Neural-network predictions for real and hypothetical materials (not calculations)

With ML-r2SCAN+rVV10, we obtain for Ba2ZnTeN (P2_1/m) a bulk modulus −V(∂P/∂V) of 40 GPa. With ML-r2SCAN+rVV10, we obtain for CsLuCaTe3 (Cmcm) (T = 300 K) a polycrystalline lattice thermal conductivity (100 nm grain size) of 1.07 W/(m·K).